{"compound": "Sc3Ti gate electrode on a-Al2O3, with 4.5 interfacial O atoms per nm²", "method": "ML-r²SCAN", "remark": "a learned potential made the glass", "unrelaxed W_ad [J m-2]": 3.43}
{"compound": "crystalline Hf3NbN4 gate electrode on a-HfSiO4, with 2 interfacial O atoms per nm²", "method": "ML-r²SCAN", "remark": "a learned potential made the glass", "unrelaxed W_ad [J m-2]": 3.14}
{"compound": "crystalline Ta3Hf on amorphous HfSiO4 with 4.5 O/nm² between them", "method": "ML-r²SCAN", "remark": "a learned potential made the glass", "unrelaxed W_ad [J m-2]": 1.78}
{"compound": "crystalline W3Ru gate electrode on a-ZrO2, with 7 interfacial O atoms per nm²", "method": "ML-r²SCAN", "remark": "a learned potential made the glass", "unrelaxed W_ad [J m-2]": 2.64}
{"compound": "crystalline Ba3Tl gate electrode on a-Al2O3", "method": "ML-r²SCAN", "remark": "a learned potential made the glass", "unrelaxed W_ad [J m-2]": 2.44}
{"compound": "crystalline Ta3Cr on amorphous Al2O3", "method": "ML-r²SCAN", "remark": "a learned potential made the glass", "unrelaxed W_ad [J m-2]": 3.27}
{"compound": "Cu3Au on amorphous HfO2", "method": "ML-r²SCAN", "remark": "a learned potential made the glass", "unrelaxed W_ad [J m-2]": 1.08}
{"compound": "GaMo gate electrode on a-ZrO2, with 4.5 interfacial O atoms per nm²", "method": "ML-r²SCAN", "remark": "a learned potential made the glass", "unrelaxed W_ad [J m-2]": 2.56}
{"compound": "largely disordered Sc3Ir gate electrode on a-Al2O3", "method": "ML-r²SCAN", "remark": "a learned potential made the glass", "unrelaxed W_ad [J m-2]": 4.26}
{"compound": "AlBa on amorphous HfSiO4 with 4.5 O/nm² between them", "method": "ML-r²SCAN", "remark": "a learned potential made the glass", "unrelaxed W_ad [J m-2]": 2.04}
{"compound": "crystalline MoZrC2 on amorphous ZrO2 with 7 O/nm² between them", "method": "ML-r²SCAN", "remark": "a learned potential made the glass", "unrelaxed W_ad [J m-2]": 3.12}
{"compound": "crystalline Zn3Mo gate electrode on a-SiO2", "method": "ML-r²SCAN", "remark": "a learned potential made the glass", "unrelaxed W_ad [J m-2]": 0.55}
{"compound": "RePb on amorphous ZrO2", "method": "ML-r²SCAN", "remark": "a learned potential made the glass", "unrelaxed W_ad [J m-2]": 0.24}
{"compound": "Co3Pt gate electrode on a-HfSiO4", "method": "ML-r²SCAN", "remark": "a learned potential made the glass", "unrelaxed W_ad [J m-2]": 1.06}
{"compound": "MgFe gate electrode on a-SiO2", "method": "ML-r²SCAN", "remark": "a learned potential made the glass", "unrelaxed W_ad [J m-2]": 1.12}
{"compound": "Ta3Hf gate electrode on a-ZrO2", "method": "ML-r²SCAN", "remark": "a learned potential made the glass", "unrelaxed W_ad [J m-2]": 3.95}